Q: What does ML-r2SCAN give for Ba4ZrO6 (R-3c) (at 300 K)?
A: The % of heat-carrying phonon scattering from 4ph processes is 8.3.

Q: What does ML-r2SCAN give for S8 Se1 Zn7 (P1, No. 1) (300 K)?
A: The % of heat-carrying phonon scattering from 4ph processes is 13.2.

Q: What does ML-r²SCAN+rVV10 give for ordered In₀.₂Al₀.₈N (Imm2, No. 44) (300 K)?
A: The % of heat-carrying phonon scattering from 4ph processes is 2.30.

Q: What does ML-r²SCAN+rVV10 give for Ca6 N2 P3 Sb1 Zn3 (R-3, No. 148) (300 K)?
A: The % of heat-carrying phonon scattering from 4ph processes is 6.5.

Task: estimate the ML-r²SCAN+U result for Fe1 Li2 O4 Sc1 (P-3m1, No. 164) (300 K).
Answer: % of heat-carrying phonon scattering from 4ph processes 14.2

Q: What does ML-r2SCAN give for Ba1 F6 Pt1 (R-3, No. 148) (300 K)?
A: The % of heat-carrying phonon scattering from 4ph processes is 13.6.

Q: What does ML-r2SCAN give for Cs2CeY3S8 (P21/m) (at 300 K)?
A: The % of heat-carrying phonon scattering from 4ph processes is 7.7.

Q: What does ML-r2SCAN give for Ba4 Mo1 O7 (F-43m, No. 216) (300 K)?
A: The % of heat-carrying phonon scattering from 4ph processes is 9.9.

Task: estimate the ML-r²SCAN+U result for V3InBi2O9 (P1) (at 300 K).
Answer: % of heat-carrying phonon scattering from 4ph processes 10.7

Task: estimate the ML-r2SCAN result for Ag6 O8 S1 Ti1 (I4₁/amd, No. 141) (300 K).
Answer: % of heat-carrying phonon scattering from 4ph processes 21.0

Q: What does ML-r2SCAN give for C1 Li3 N2 (P2₁/c, No. 14) (300 K)?
A: The % of heat-carrying phonon scattering from 4ph processes is 23.3.

Task: estimate the ML-r2SCAN result for antiperovskite Mg₃BiN (300 K).
Answer: % of heat-carrying phonon scattering from 4ph processes 7.6

Q: What does ML-r2SCAN give for BeZnSi2As4 (Pc) (at 300 K)?
A: The % of heat-carrying phonon scattering from 4ph processes is 7.0.

Q: What does ML-r²SCAN+U give for GaCrMo2O8 (P2/c) (at 300 K)?
A: The % of heat-carrying phonon scattering from 4ph processes is 4.39.

Q: What does ML-r2SCAN give for Sr3AgSbO6 (R-3c) (at 300 K)?
A: The % of heat-carrying phonon scattering from 4ph processes is 13.1.

Q: What does ML-r²SCAN+U give for Co1 O5 V1 (C2/c, No. 15) (300 K)?
A: The % of heat-carrying phonon scattering from 4ph processes is 24.2.

Task: estimate the ML-r²SCAN+rVV10 result for Al2 Ba4 S5 Te2 (P4/mbm, No. 127) (300 K).
Answer: % of heat-carrying phonon scattering from 4ph processes 5.53

Q: What does ML-r2SCAN give for O4 Pd1 Ti1 (I4₁md, No. 109) (300 K)?
A: The % of heat-carrying phonon scattering from 4ph processes is 7.9.

Q: What does ML-r²SCAN+U give for Co1 La2 Mn1 O6 (P-1, No. 2) (300 K)?
A: The % of heat-carrying phonon scattering from 4ph processes is 10.9.

Q: What does ML-r2SCAN give for Ba4 O10 Tc3 (I4/mmm, No. 139) (300 K)?
A: The % of heat-carrying phonon scattering from 4ph processes is 7.0.

Task: estimate the ML-r2SCAN result for Lu3 O16 Sr2 Ta3 (Fmmm, No. 69) (300 K).
Answer: % of heat-carrying phonon scattering from 4ph processes 8.5

Q: What does ML-r2SCAN give for C₆H₁₆O₄SSn (P-1, No. 2) (300 K)?
A: The % of heat-carrying phonon scattering from 4ph processes is 21.9.

Q: What does ML-r2SCAN give for Ag1 As1 Ba3 O6 (R-3c, No. 167) (300 K)?
A: The % of heat-carrying phonon scattering from 4ph processes is 10.7.

Task: estimate the ML-r²SCAN+U result for Cs2Li3VO4 (Ibam) (at 300 K).
Answer: % of heat-carrying phonon scattering from 4ph processes 13.2